Surrogate-model predictions

{"compound": "crystalline InGaZnO4, with Ga and Zn ordered in rows", "system": "complex of a single Ti atom replacing In and N substituting for O at nearest-neighbour separation", "method": "ML-estimated HSE06", "remark": "shallow levels aren't counted", "transition level above valence band (+5/+1) [eV]": 0.73}
{"compound": "zinc-blende SiGe", "space_group": "F-43m", "system": "fluorine at a silicon site beside a bismuth atom occupying a germanium site, an ordered alloy", "method": "estimated HSE06", "E_B (neutral) [eV]": 1.87}
{"compound": "CoSi2", "space_group": "Fm-3m", "system": "potassium migration by the vacancy mechanism, fluorite-type, on Co's site, paired with a vacancy of Co", "method": "surrogate r2SCAN", "migration barrier [eV]": 3}
{"compound": "alpha-Al2O3", "system": "copper atom at an interstitial site beside substitutional silicon on the oxygen sublattice", "method": "ML-estimated HSE06", "energy released by the reaction Si_O(0) + Cu_i(+1) → Si_O–Cu_i(+1) [eV]": 1.3}
{"compound": "orthorhombic Si2N2O", "system": "0 state of interstitial Ti", "method": "ML-estimated r2SCAN", "long-range migration barrier [eV]": 0.74}
{"compound": "β-Ga2O3", "system": "complex of Li on the Ga site and a Fe interstitial", "method": "ML-HSE06", "energy released by the reaction Li_Ga(0) + Fe_i(+2) → Li_Ga–Fe_i(+2) [eV]": 1.61}
{"compound": "bixbyite In2O3", "system": "Li_In-Te_O pair", "method": "surrogate HSE06", "remark": "shallow levels aren't counted", "ε(0/-2) − E_V [eV]": 2.39}
{"compound": "cubic ZnSe", "system": "S substituting for Se next to a V_Zn vacancy", "method": "surrogate HSE06", "remark": "shallow levels aren't counted", "(0/-1) level measured from the valence band maximum [eV]": 0.7}
{"compound": "monoclinic HfO2", "space_group": "P21/c", "system": "As on Hf's site next to a vacancy of Hf", "method": "ML-predicted HSE06", "remark": "shallow levels aren't counted", "transition level above valence band (0/-3) [eV]": 1.8}
{"compound": "bulk 2H-WSe2", "system": "Hf on W's site next to P on Se's site", "method": "ML-estimated HSE06", "remark": "shallow levels aren't counted", "ε(-2/-3) referenced to the valence band edge [eV]": 1.23}
{"compound": "wurtzite ZnO", "system": "nearest-neighbour configuration of a single Si atom replacing Zn and substitutional Hf on the Zn site", "method": "surrogate HSE06", "remark": "shallow levels aren't counted", "energy of the +4/+3 transition below the conduction band bottom [eV]": 0.39}
{"compound": "Si", "space_group": "Fd-3m", "system": "migration of interstitial N, diamond-cubic, charge 0", "method": "ML-estimated r2SCAN", "long-range migration barrier [eV]": 0.95}
{"compound": "m-ZrO2", "system": "complex of a Zn atom occupying a Zr site and an extra, interstitial H atom", "method": "ML-HSE06", "pair binding energy (Zn_Zr(+1) + H_i(+1) → Zn_Zr–H_i(+2)) [eV]": 0.33}
{"compound": "bixbyite Y2O3", "system": "complex of substitutional beryllium on the yttrium sublattice and a Be_i interstitial", "method": "ML-HSE06", "remark": "shallow levels aren't counted", "+2/+1 thermodynamic level below the CBM [eV]": 5.1}
{"compound": "diamond-cubic Ge", "system": "Sb on Ge's site next to interstitial Li", "method": "ML-predicted HSE06", "neutral complex dissociation energy [eV]": -0.08}
{"compound": "4H-SiC", "space_group": "P6₃mc", "system": "Si-site Bi complexed with Si-site vanadium", "method": "surrogate hybrid DFT (HSE06)", "binding energy (positive if they attract) (Bi_Si(-1) + vanadium_Si(-1) → Bi_Si–vanadium_Si(-2)) [eV]": -0.03}